Learned estimates of DFT results for materials that may not exist (not simulated directly):

Mg<sub>3</sub>ZnSeS<sub>3</sub>O<sub>16</sub> (P2<sub>1</sub>/c, monoclinic) by ML-r2SCAN shifted to the HSE06 gap -> refractive index at 589 nm (along c) 1.67
PtMn<sub>2</sub>Si<sub>2</sub> (I4/mmm, tetragonal) by ML-DFT (r2SCAN) -> wavelength (dip in reflectance) 513 nm
Ba<sub>2</sub>Pt<sub>6</sub>GaB (R-3m, rhombohedral) by ML-DFT (r2SCAN) -> elastic constant (C13) 95 GPa
SiRh<sub>2</sub>Ir (P4mm, tetragonal) by ML-DFT (r2SCAN) -> volume 13.4 Å³ per atom
GeNbF7 (P21) by ML-r2SCAN+rVV10 -> gap slope with pressure -83 meV/GPa
MoPNO<sub>5</sub> (Pmn2<sub>1</sub>, orthorhombic) by ML-r2SCAN+U+rVV10 -> highest phonon frequency 1439 cm-1
CdZnSe2 (P-3) by ML-hybrid DFT (HSE06) -> estimated least direct gap 1.84 eV
MgCdSi<sub>2</sub>P<sub>4</sub> (I-4, tetragonal), C<sub>Mg</sub> center, defect formation energy minimized over growth conditions by ML-r2SCAN with HSE06 band edges (remark: further charges may be stable) -> formation energy with Fermi level at valence band top (charge 0) 3.06 eV